# A fitted model's guesses (not simulated directly)

TiTa3Ru4 [No. 47]; ML-DFT-HSE06; estimated energy gap: 0.00 eV
ordered In0.5Al0.5N [No. 26], substitutional Mg on the In site (Mg_In); ML-DD-RSH-CAM (remark: further charges may be stable); ε(0/-) − Ev: 0.70 eV
Na3Al3ReOsO10 [P3121], interstitial O; ML-r2SCAN with HSE06 band edges (remark: further charges may be stable); ε(+/0) − Ev: 0.47 eV
YIr2 in contact with ZnS(110); ML-DFT-r2SCAN; specific interfacial energy: 0.02 J/m²